Estimates, from a fitted model

# ML-estimated thermal conductivity [W/(m K)]; ML-estimated characteristic Debye temperature [K]
Pt0.97S1.8Se0.2 is 27, 247
Ga5O12Yb3 is 5.9, 507
IrNaSn is 7.7, 216
Cl2CuSSb is 1.0, 228
KC7.95P0.05 is 63, 542
YCdGa [F-43m] is 2.7, 324
MgSi0.85C0.15N2Yb0.02O0.03 is 11, 789
Ag3NbO3.21Se0.79 is 0.59, 203
Zn0.94Be0.06Se is 6.9, 281
Al2Hf3N6 is 7.4, 522
FSc2 is 10, 439
K0.25Cs0.75Cl [Pm-3m] is 0.78, 178
BRhFe2 is 12, 419
TlCd3AgS4 is 0.66, 187
KLiO is 3.0, 400
LiY0.03Yb0.97F4 is 2.9, 389
Sr0.0015Ca1.008Mg0.984Mn0.0015Fe0.005C2O6 is 5.6, 580
Zn3GeO4 [Pmn21] is 4.7, 373
Cs0.7Rb0.3Br is 0.74, 144
NaS3Br2O9 is 1.3, 236
InK9Te6 is 0.9, 149
AlGaNi3O6 is 6.7, 588
Ga2SSb2 is 3.1, 247
InLu4Se8 is 1.2, 207
Sc0.03Al0.97N is 35, 926
CuSe6Br2 is 1.2, 154
Bi2Ge2Li4O7Se2 is 1.5, 315
Br3RbSr is 0.8, 147
Ca4Li2Mg2P4Te is 2.4, 401
BaSnN2 is 6.3, 308
NaAl2AgO4 is 4.8, 491
CaI0.5Cl1.5 is 1.9, 195